Output of a DFT surrogate for possibly hypothetical materials (not simulated directly)

| formula | symmetry | case | method | frequency at 50% cumulative lattice thermal conductivity [cm^-1] |
|---|---|---|---|---|
| As3O3N2 | Cmcm | at 300 K | ML-DFT (r2SCAN) | 44.6 |
| CuNa4SiSb2 | C2/m, monoclinic | for T = 300 K | ML-DFT (r2SCAN) | 35.9 |
| ZnK2Cl2F2 | I4/mmm, tetragonal | for T = 300 K | ML-DFT (r2SCAN) | 54.9 |
| HgCaBaO3 | C2/m, monoclinic | for T = 300 K | ML-DFT (r2SCAN) | 39.7 |
| Sr6CoC3O14 | Cm | at 300 K | ML-r2SCAN+rVV10 | 51.6 |
| Pb5Mn4O9 | Cm | at 300 K | ML-r2SCAN+U | 34.5 |
| MnTaMgO5 | Cc, monoclinic | for T = 300 K | ML-r2SCAN+U | 56.0 |
| Ti2CaN4 | Cmcm, orthorhombic | for T = 300 K | ML-r2SCAN+U | 114 |